Approximate values: calculated results with some random noise added.

The p-type barrier height obtained with approximate r2SCAN+rVV10 with HSE06 band edges for NaBiO₃ (0001) covered by NbIr (101) (remark: this method failed a lab check: a barrier's change between two metals on one substrate) is 3.42 eV.
For a titanium–vacancy defect pair (Ti_Hf–v_O) in monoclinic hafnium(IV) oxide (P2₁/c, monoclinic), the lowest energy found at a separation of 4.87 Å relative to the nearest-neighbor pair (charge state +2) at the approximate r2SCAN meta-GGA level of theory is 0.4 eV.
For reference, the approximate r2SCAN meta-GGA acceptor ionization energy (0/-1) for a lanthanum–magnesium defect pair (La_Zr–Mg_Zr) in monoclinic zirconium(IV) oxide (P2₁/c, monoclinic) (remark: the host may rearrange around La_Zr–Mg_Zr(0); the host may rearrange around La_Zr–Mg_Zr(-1)) is 0.19 eV.
We consider S substituting for Si on the film side of the a-Ti₀.₅₀(Si,Ge)0.50/Si₀.₅Ge₀.₅ contact (site 2, coordinated to 4 Ti, 1 Ge and 3 Si, sample 24), for which the approximate r2SCAN (VASP, relaxed) dopant segregation energy referenced to the bulk is -2.1 eV.
The table lists the approximate r2SCAN meta-GGA dopant segregation energy (interface minus Si bulk) for the Si₀.₅Ge₀.₅/Si(001) heterojunction with O incorporated interstitially at the interface (1.69 x 10^14 cm^-2) (remark: the alloy is an ordered stand-in) as about -0.11 eV.
Evaluating the pairing energy (Fermi level at the host's own trapped hole's level, positive = bound) for a barium–fluorine defect pair (Ba_Hf–Fᵢ) in monoclinic hafnium(IV) oxide (remark: Ba_Hf–F_i can rearrange into a lower defect; the host may rearrange around Ba_Hf(+1); a lower state of Ba_Hf(+1) may be missing; F_i(+1) can rearrange into a lower defect; F_i can rearrange into a lower defect) with approximate HSE06 hybrid DFT gives 0.6 eV.
Result for As in Ru at 550 K, approximate r2SCAN meta-GGA level, solute segregation energy at the strongest trapping site: -1.32 eV.
If you need the migration barrier height along [0 0 1] for diffusion of interstitial helium in polar orthorhombic hafnium(IV) oxide (Pca2₁, orthorhombic, neutral), approximate HSE06 hybrid DFT gives 1.10 eV.
System: the interface of β-(AlₓGa₁₋ₓ)₂O₃ (x = 0.625) with β-Al₀.₂₅In₀.₅Ga₁.₂₅O₃ on β-Ga₂O₃(010); functional: approximate dielectric-dependent hybrid + SOC; conduction-band edge of β-Al₀.₂₅In₀.₅Ga₁.₂₅O₃ above that of β-Al₁.₂₅Ga₀.₇₅O₃: -1.7 eV.
In this work, the ΔE vs. main interface site (Si site, Si interior) for substitutional Bi on the Si site at the GaP/Si(001) interface (1.69 x 10^14 cm^-2) at the approximate HSE06 hybrid DFT level is 0.0 eV.
